Calculated results with some random noise added

HfO2 (Pca21), Si_Hf-Ti_Hf pair
functional: approximate HSE06
energy gain upon Si_Hf(0) + Ti_Hf(0) → Si_Hf–Ti_Hf(0): 0.53 eV

wurtzite GaN, single P atom replacing N with a vacancy left by a missing N atom as its nearest neighbour
functional: approximate HSE06
binding energy of the pair in charge state +3: -0.09 eV

α-Al2O3, nearest-neighbour configuration of Mg at a site normally held by Al and substitutional Y on the Al site
functional: approximate HSE06
binding energy of the pair in charge state +1: 0.11 eV

HfZrO4 (Pc), C on O's site next to Sc on Hf's site, an ordered alloy
functional: approximate HSE06
association energy for C_O(+3) + Sc_Hf(-1) → C_O–Sc_Hf(+2): 1.33 eV